Estimated by a model fitted to DFT

cubic La₂Hf₂O₇(110)/orthorhombic perovskite GdGaO₃(100) interface by ML-r²SCAN+rVV10 → W_sep 1.33 J m⁻²
Al-terminated aluminium diboride-type AlB₂(0001)/Ba(110) interface by ML-r²SCAN+rVV10 (remark: this method has passed no lab check, and failed one on pairs that react) → W_sep 1.49 J m⁻²
hexagonal AlB₂(0001)/trigonal MgBr₂(0001) interface by ML-r²SCAN+rVV10 (remark: this method failed a lab check: work of separation) → W_sep 0.24 J m⁻²
P63/mmc Tl(10-10) on P-3m1 PdTe2(0001) by ML-r²SCAN+rVV10 → W_sep 0.86 J m⁻²